Machine-learning estimates, not calculations

fluorite CeO2, (Hf_Ce–Na_Ce) defect complex
functional: surrogate HSE
remark: shallow levels aren't counted
transition level above valence band (+1/0): 0.75 eV

zircon-type HfSiO4, (Mo_Hf–Sr_Hf) defect complex
functional: estimated HSE
remark: shallow levels aren't counted
transition level above valence band (-2/-3): 5.72 eV

monoclinic HfO2, (Sr_Hf–Na_i) defect complex
functional: estimated HSE
remark: shallow levels aren't counted
transition level above valence band (+1/-1): 1.05 eV

Si-I, (S_Si–Ni_i) defect complex
functional: ML-HSE
remark: shallow levels aren't counted
transition level above valence band (+2/+1): 0.39 eV

hexagonal La2O3, (Mn_La–Si_La) defect complex
functional: estimated HSE
remark: shallow levels aren't counted
transition level above valence band (0/-1): 3.81 eV

monoclinic Ga2O3, complex of Zn substituting for Ga and a vanadium interstitial
functional: surrogate HSE
remark: shallow levels aren't counted
transition level above valence band (+1/0): 3.65 eV

wurtzite ZnO, (Ag_Zn–As_O) defect complex
functional: estimated HSE
remark: shallow levels aren't counted
transition level above valence band (0/-1): 1.79 eV

θ-Al2O3 (space group C2/m, monoclinic), (C_O–Mg_Al) defect complex
functional: ML-HSE
remark: shallow levels aren't counted
transition level above valence band (+4/+3): 0.65 eV

alpha-SnO, (B_Sn–Sn_O) defect complex
functional: ML-estimated HSE
remark: shallow levels aren't counted
transition level above valence band (+3/+1): 0.45 eV

4H-SiC, (Sb_Si–Sr_Si) defect complex
functional: ML-estimated HSE
remark: shallow levels aren't counted
transition level above valence band (+1/0): 0.91 eV

C (space group Fd-3m, cubic), (Cr_C–Fe_C) defect complex
functional: ML-estimated HSE
remark: shallow levels aren't counted
transition level above valence band (-1/-2): 4.9 eV

wurtzite AlN (space group P63mc), Ge on Al's site next to Nb on Al's site
functional: ML-estimated HSE
remark: shallow levels aren't counted
transition level above valence band (0/-1): 4.33 eV

anatase TiO2 (space group I41/amd), F on O's site next to Re on Ti's site
functional: ML-estimated HSE
remark: shallow levels aren't counted
transition level above valence band (+2/+1): 3.41 eV

alpha-quartz GeO2, (Ga_Ge–W_Ge) defect complex
functional: surrogate HSE
remark: shallow levels aren't counted
transition level above valence band (0/-1): 4.32 eV

beta-Si3N4 (space group P6_3/m, hexagonal), (S_N–Ta_Si) defect complex
functional: surrogate HSE
remark: shallow levels aren't counted
transition level above valence band (0/-1): 4.64 eV

quartz (SiO2) (space group P3_221, trigonal), (Re_Si–Li_i) defect complex
functional: surrogate HSE
remark: shallow levels aren't counted
transition level above valence band (0/-1): 7.12 eV

HfZrO4 (space group Pc, monoclinic), (Li_Hf–Li_Hf) defect complex, alloy with ordered site occupancy
functional: surrogate HSE
remark: shallow levels aren't counted
transition level above valence band (0/-1): 1.18 eV

InGaZnO4 (space group P2/m, monoclinic), complex of Ca substituting for Zn and a vanadium interstitial, alloy with ordered site occupancy
functional: estimated HSE
remark: shallow levels aren't counted
transition level above valence band (+2/+1): 2.46 eV

CuAu-I ordered InGaAs2, (Na_In–Zn_Ga) defect complex, alloy with ordered site occupancy
functional: ML-estimated HSE
remark: shallow levels aren't counted
transition level above valence band (-1/-2): 0.32 eV

wurtzite GaN, (Cu_i–O_i) defect complex
functional: ML-estimated HSE
remark: shallow levels aren't counted
transition level above valence band (+2/+1): 0.54 eV

monoclinic ZrO2 (space group P21/c), B on Zr's site next to F on O's site
functional: ML-HSE
remark: shallow levels aren't counted
transition level above valence band (+2/+1): 0.57 eV

ZrSiO4 (space group I41/amd), Mo on Zr's site next to a vacancy of O
functional: ML-estimated HSE
remark: shallow levels aren't counted
transition level above valence band (+3/+2): 2.51 eV

cuprite Cu2O, (Al_Cu–Te_O) defect complex
functional: ML-estimated HSE
remark: shallow levels aren't counted
transition level above valence band (+1/0): 1.27 eV

zincblende ZnS, (Fe_Zn–Mg_Zn) defect complex
functional: estimated HSE
remark: shallow levels aren't counted
transition level above valence band (0/-1): 3.34 eV

bixbyite In2O3 (space group Ia-3), Hf on In's site next to interstitial C
functional: ML-estimated HSE
remark: shallow levels aren't counted
transition level above valence band (+5/+3): 1.29 eV